Na4Ga3Ti3O12I (P-43n); ML-r2SCAN; effective mass (holes): 38 m0
F6Fr2InK (Fm-3m, #225); ML-r2SCAN; effective mass (holes): 8.9 m0
Mn3O4RbTl (P63, #173); ML-r²SCAN+U, without spin-orbit coupling, averaged at 300 K, over all directions; average effective mass of holes: 5.7 m0
ordered Rb2Sr0.75Ca0.25Be2TeSe3 (C2/m, #12); ML-r²SCAN+rVV10; effective mass (holes): 0.92 m0
CuMgTiO4 (Imma); ML-r2SCAN; effective mass (holes): 3.00 m0
CaOSeZn (Cmc21, #36); ML-r2SCAN; effective mass (holes): 0.83 m0
BeGe2N4Zn (Pmn21, #31); ML-r2SCAN; effective mass (holes): 1.15 m0
Sr3CaLa2Nb2N8 (P2); ML-r2SCAN; effective mass (holes): 1.79 m0
PuI3Cl (Imma); ML-r²SCAN+rVV10; effective mass (holes): 1.62 m0
Br6KPa (R-3m, #166); ML-r²SCAN+rVV10; effective mass (holes): 1.77 m0
SrSnF4 (P4/nmm); ML-r²SCAN+rVV10; effective mass (holes): 2.37 m0
Al2BiO8Ru (Cmmm, #65); ML-r2SCAN; effective mass (holes): 2.87 m0
CeCuGeLi3O11P2 (P-1, #2); ML-r²SCAN+U; effective mass (holes): 29.8 m0
chalcopyrite GeMgSb2; ML-r2SCAN; effective mass (holes): 0.289 m0
B6Be4O12S (P63mc, #186); ML-r2SCAN; effective mass (holes): 5.1 m0
LaCuZnAs2 (P3m1); ML-r2SCAN; effective mass (holes): 0.323 m0
Ca6CrN5 (P63/mcm, #193); ML-r2SCAN; effective mass (holes): 14.6 m0
C8H2O3Cl2 (C2/c, #15); ML-r²SCAN+rVV10; effective mass (holes): 5.1 m0
Mg4P3Rb (P4/mmm, #123); ML-r2SCAN; effective mass (holes): 1.11 m0
Cd3Cl6O7Pb6Sn (Cmm2, #35); ML-r²SCAN+rVV10; effective mass (holes): 2.44 m0
AgEr6I10 (P-1, #2); ML-r²SCAN+rVV10; effective mass (holes): 1.89 m0
Ag2As4O15Pd3Zn (P-1, #2); ML-r2SCAN; effective mass (holes): 6.9 m0
C16H18O6 (P-1, #2); ML-r²SCAN+rVV10; effective mass (holes): 6.6 m0
C10H6Cl3SbTe2S (P-1); ML-r²SCAN+rVV10; effective mass (holes): 2.60 m0
RaLa2Al2O7 (I4/mmm); ML-r2SCAN; effective mass (holes): 1.99 m0
AlPt2SbZr2 (I-42d, #122); ML-r2SCAN; effective mass (holes): 1.52 m0
ordered Cs0.5Rb0.5N3 (I422, #97); ML-r2SCAN; effective mass (holes): 5.7 m0
AlMg3Sb3 (Pnma, #62); ML-r2SCAN; effective mass (holes): 0.35 m0
Hg2Mo5Se16 (P2/c, #13); ML-r2SCAN; effective mass (holes): 2.50 m0
Br2F2Si (C2/c, #15); ML-r²SCAN+rVV10; effective mass (holes): 4.3 m0
MnO6TiTl2 (R3m, #160); ML-r²SCAN+U; effective mass (holes): 1.90 m0
O7S3Si2Y4 (I41/amd, #141); ML-r2SCAN; effective mass (holes): 2.68 m0